Machine-learning estimates, not calculations

Formula  System  Theory  Result
ferroelectric orthorhombic hafnium(IV) oxide  sodium–fluorine complex (Na$_{\mathrm{Hf}}$–F$_{\mathrm{i}}$)  ML-DFT-HSE06  E$_{b}$ (Na$_{\mathrm{Hf}}^{3-}$ + F$_{\mathrm{i}}^{-}$ ⇌ (Na$_{\mathrm{Hf}}$–F$_{\mathrm{i}}$)$^{4-}$, positive if bound) 0.21 eV
monoclinic gallium sesquioxide  silver–cadmium complex (Ag$_{\mathrm{Ga}}$–Cd$_{\mathrm{Ga}}$)  estimated DFT-HSE06  E$_{b}$ (neutral defects, positive if bound) 0.47 eV